All results below come from a machine-learned surrogate that estimates what the named method would give; none is a calculation or measurement. Some random noise has been added.

With exchange and correlation described by ML-estimated r2SCAN, the interface segregation energy for interstitial manganese at the boundary between Si (111) and a film of BaGe (remark: an idealized interface) is about -0.9 eV.
The interfacial segregation energy (energy at the preferred interface site, taking the semiconductor interior as zero) obtained with ML-estimated r2SCAN for the Au_i defect at the Hf (hcp)/Si (001) interface (remark: an idealized interface) is -3.3 eV.
Density functional theory with ML-estimated HSE06 puts the binding energy (positive if they attract) (between neutral defects) for S on O's site next to Si on Y's site in cubic Y2O3 (Ia-3) at 1.16 eV.
Q: What is the ML-estimated r2SCAN energy of segregation (dopant at the optimal interface site minus dopant in the semiconductor) for zinc substituting for Si at the SiGe (001) face beneath a layer of IrO₂ (remark: an idealized interface)? A: -1.1 eV.
The ML-estimated r2SCAN data give the work of separation (relaxed separated slabs minus the joined interface, per unit area, with the impurity on its preferred side) for the Au (001)/TiN (001) boundary decorated with hydrogen at an areal density of 2.5 nm^-2 (remark: not checked against measurements) as 0.65 J m-2.
